Properties predicted by machine learning for materials that may not exist (not first-principles results)

We ran ML-r2SCAN+rVV10 on Bi(0001) on KBr(110) (rock salt structure) (remark: this method failed a lab check) and found that its work of separation (WoS) is 0.20 J m-2.
When Cs3 K1 Li2 P8 Rb6 Y4 [R3] is calculated with ML-r²SCAN, the electron effective mass m* is 0.60 mₑ.
When monolayer PdSe2 contacted by NiAl (110) is calculated with ML-r2SCAN+rVV10 with HSE06 band edges (remark: this method failed a lab check), the electron Schottky barrier is 1.02 eV.
When the junction between β-In0.25Ga1.75O3 and β-Al0.25In0.5Ga1.25O3 on a (−201) β-Ga2O3 substrate is calculated with an ML model of a dielectric-dependent hybrid+SOC (remark: this method failed a lab check), the conduction-band edge of β-Al0.25In0.5Ga1.25O3 above that of β-In0.25Ga1.75O3 is 0.00 eV.
When amorphous Hf23.1Pb8.3Si4.7O63.9 is calculated with ML-r2SCAN+rVV10 (remark: a learned potential made the glass), the energy of formation from the elements is -3.20 eV/atom.
We ran ML-r²SCAN on La2Mg3Pd2 [C2/m] and found that its formation energy per atom is -0.55 eV/atom.
When monolayer α-In2Se3 (octahedral In down) contacted by TaS2 is calculated with ML-r2SCAN+rVV10 with HSE06 band edges (remark: this method failed a lab check), the electron Schottky barrier is 0.65 eV.
We ran ML-HSE on Al2 As1 Ge1 K1 [P6_3mc] and found that its predicted Eg is 0.79 eV.
We ran ML-r²SCAN on Cu1 Ge3 Np2 Tc4 [P-4m2] and found that its Drude plasma frequency is 2.50 eV.
We ran ML-r²SCAN on a (11-21)-oriented surface of B2 In1 Ir3 [P-62m] and found that its surface energy σ is 1.61 J m-2.
We ran ML-r²SCAN on a (010)-oriented surface of O32 Ru15 Si1 [Fmmm] and found that its surface energy σ is 1.33 J m-2.
We ran ML-r2SCAN+rVV10 on Ag4 Au1 Mg4 Mn3 [P6_3/mmc] and found that its G-modulus is 34.8 GPa.
We ran ML-r²SCAN on SrHf4TaSb2N3 [Cmm2] and found that its bulk resistivity at room temperature is 43.1 μΩ cm.
We ran ML-r²SCAN on CaZn4GaAgSe7 [I-42m] and found that its electron effective mass m* is 0.165 mₑ.
When the Fe–W exchange defect in Fe2 Rh5 W1 [I4/mmm] (charge: 0) is calculated with ML-r²SCAN, the E_f (close antisite pair) is 0.04 eV.
We ran ML-r2SCAN+rVV10 on monolayer WS2 on Td-MoTe2 and found that its unrelaxed W_sep is 0.26 J m-2.